Learned estimates of DFT results for real and hypothetical materials (not first-principles results).

When Hᵢ in RuMo₂Se₄ (P1̄) is calculated with ML-DD-RSH-CAM (remark: further charges may be stable), the (+/0) thermodynamic transition level above the valence band edge is 0.81 eV.
We ran ML-DFT-HSE06 on C_Si in SiO₂ (silicon(IV) oxide) (P3₂21) (remark: further charges may be stable) and found that its (+/0) thermodynamic transition level above the valence band edge is 1.08 eV.
When Zr_La in LaMg₂ScO₅ (P422) is calculated with ML-DFT-HSE06 (remark: further charges may be stable), the (+/0) thermodynamic transition level above the valence band edge is 4.57 eV.
When vanadium replacing Zn in ZnTiO₃ (zinc metatitanate) (R3̄) is calculated with ML-r2SCAN with HSE06 band edges (remark: further charges may be stable), the (+/0) thermodynamic transition level above the valence band edge is 3.55 eV.
When V_O in Y₂O₂Se (yttrium oxyselenide) (P3̄m1) is calculated with ML-DFT-HSE06 (remark: further charges may be stable), the (+/0) thermodynamic transition level above the valence band edge is 2.18 eV.
We ran ML-DFT-HSE06 on Cu_Se in CuCo₄FeSe₈ (F4̄3m) (remark: further charges may be stable) and found that its (+/0) thermodynamic transition level above the valence band edge is 0.56 eV.
We ran ML-DFT-HSE06 on Sn on Zn's site in ZnSnBiI (I212121) (remark: further charges may be stable) and found that its (+/0) thermodynamic transition level above the valence band edge is 0.49 eV.
When Dy_Al in GaAl₃N₄ (Pm) is calculated with ML-r2SCAN with HSE06 band edges (remark: further charges may be stable; 4f levels left out), the (+/0) thermodynamic transition level above the valence band edge is 0.37 eV.
When N_O in AlAsO₄ (aluminum orthoarsenate) (Pm) is calculated with ML-r2SCAN with HSE06 band edges (remark: further charges may be stable), the (+/0) thermodynamic transition level above the valence band edge is 0.96 eV.
When Mn_Zn in Zn₂Cd₂S₃Se (C2) is calculated with ML-r2SCAN+rVV10 with HSE06 band edges (remark: further charges may be stable), the (+/0) thermodynamic transition level above the valence band edge is 0.16 eV.
When F_O in orthorhombic silver aluminium oxide is calculated with ML-DFT-HSE06 (remark: further charges may be stable), the (+/0) thermodynamic transition level above the valence band edge is 2.36 eV.
When Hg on S's site in ZnHg3S4 (P-43m) is calculated with ML-DFT-HSE06 (remark: further charges may be stable), the (+/0) thermodynamic transition level above the valence band edge is 1.04 eV.
We ran ML-r2SCAN with HSE06 band edges on O_N in Ca₄TiN₄ (P1̄) (remark: further charges may be stable) and found that its (+/0) thermodynamic transition level above the valence band edge is 2.32 eV.
When Cl_O in minrecordite CaZn(CO₃)₂ is calculated with ML-r2SCAN with HSE06 band edges (remark: further charges may be stable), the (+/0) thermodynamic transition level above the valence band edge is 4.03 eV.
When V_Sb in BeSnSb₂ (I4̄2d) is calculated with ML-DD-RSH-CAM (remark: further charges may be stable), the (+/0) thermodynamic transition level above the valence band edge is 0.05 eV.
We ran ML-r2SCAN+rVV10 with HSE06 band edges on Caᵢ in CaSe (calcium monoselenide) (Fm3̄m) (remark: further charges may be stable) and found that its (+/0) thermodynamic transition level above the valence band edge is 2.93 eV.
When O vacancy in CaPbO3 (P-1) is calculated with ML-DFT-HSE06 (remark: further charges may be stable), the (+/0) thermodynamic transition level above the valence band edge is 1.76 eV.
When Se on Cs's site in Cs3LaBi2Se6 (C2/m) is calculated with ML-DD-RSH-CAM (remark: further charges may be stable), the (+/0) thermodynamic transition level above the valence band edge is 1.00 eV.
When V_Po in Ti₂PoO₆ (C2/m) is calculated with ML-DFT-HSE06 (remark: further charges may be stable), the (+/0) thermodynamic transition level above the valence band edge is 0.75 eV.
We ran ML-DFT-HSE06 on N_O in CaCu₂O₄ (I4₁/a) (remark: further charges may be stable) and found that its (+/0) thermodynamic transition level above the valence band edge is 0.88 eV.
We ran ML-r2SCAN with HSE06 band edges on C_N in alpha-triberyllium dinitride (remark: further charges may be stable) and found that its (+/0) thermodynamic transition level above the valence band edge is 0.71 eV.
When Caᵢ in CaZnGaAs₂ (Pm) is calculated with ML-r2SCAN+rVV10 with HSE06 band edges (remark: further charges may be stable), the (+/0) thermodynamic transition level above the valence band edge is 0.69 eV.
When Er on Pb's site in PbTe (Fm-3m) is calculated with ML-DFT-HSE06 (remark: further charges may be stable; 4f levels left out), the (+/0) thermodynamic transition level above the valence band edge is 1.13 eV.
When As_Si in Be₄SiP₄ (P4̄2m) is calculated with ML-DFT-HSE06 (remark: further charges may be stable), the (+/0) thermodynamic transition level above the valence band edge is 1.13 eV.
When Tb_Cd in Cu₂CdGeSe₃S (Cm) is calculated with ML-r2SCAN with HSE06 band edges (remark: further charges may be stable; 4f levels left out), the (+/0) thermodynamic transition level above the valence band edge is 1.02 eV.
We ran ML-DFT-r2SCAN on V_Ru in Sr₂GaRuO₆ (C2/m) (remark: further charges may be stable) and found that its (+/0) thermodynamic transition level above the valence band edge is 0.92 eV.
When In on Bi's site in Ba3Bi2Al2O3 (R32) is calculated with ML-r2SCAN with HSE06 band edges (remark: further charges may be stable), the (+/0) thermodynamic transition level above the valence band edge is 0.31 eV.
When S on Si's site in AgGaSiS4 (I-4) is calculated with ML-DFT-HSE06 (remark: further charges may be stable), the (+/0) thermodynamic transition level above the valence band edge is 0.97 eV.
We ran ML-r2SCAN with HSE06 band edges on Mg_Ag in MgAgAsO₄ (P1̄) (remark: further charges may be stable) and found that its (+/0) thermodynamic transition level above the valence band edge is 2.97 eV.
We ran ML-DD-RSH-CAM on a vanadium interstitial in Na₃VSe₄ (P4̄3m) (remark: further charges may be stable) and found that its (+/0) thermodynamic transition level above the valence band edge is 1.93 eV.
We ran ML-DD-RSH-CAM on La on Ca's site in CaZn7O8 (P3m1) (remark: further charges may be stable) and found that its (+/0) thermodynamic transition level above the valence band edge is 4.12 eV.
We ran ML-r2SCAN with HSE06 band edges on Br_O in ZnO (zinc monoxide) (P6₃mc) (remark: further charges may be stable) and found that its (+/0) thermodynamic transition level above the valence band edge is 2.47 eV.